Estimates for ideal, clean interfaces

Within estimated r2SCAN+rVV10, cubic Cu15Si4(110) on top of cubic MgAu(110) is found to have a work of interfacial separation of 2.48 J/m2.

Within estimated r2SCAN+rVV10, Pnma NdRhO3(001) on Pnma SrHfO3(001) is found to have a work of interfacial separation of 3.23 J/m2.

Fm-3m Al(100) on P63/mmc Nb4AlC3(0001) was studied in estimated r2SCAN+rVV10, where its work of interfacial separation equals 4.06 J/m2.

Within estimated r2SCAN+rVV10, cubic NbN(100) on top of hexagonal Ti2AlN(10-10) is found to have a work of interfacial separation of 1.55 J/m2.

the Cr(110)/LaScO3(010) interface was studied in estimated r2SCAN+rVV10 (remark: this method failed a lab check: a work of adhesion's change between two substrates), where its work of separation (WoS) equals 1.74 J/m2.

P63/mmc Ti3Al(0001) on P4/mmm TaRu(101) was studied in estimated r2SCAN+rVV10, where its work of interfacial separation equals 4.45 J/m2.

Within estimated r2SCAN+rVV10, the Be(0001)/corundum-structured Ga2O3(11−20) interface (remark: this method failed a lab check: a work of adhesion's change between two substrates) is found to have a work of separation (WoS) of 2.26 J/m2.

Within estimated r2SCAN+rVV10, Fm-3m YB12(110) on R3m GeTe(11-20) (remark: this method failed a lab check: work of separation) is found to have a work of interfacial separation of 1.63 J/m2.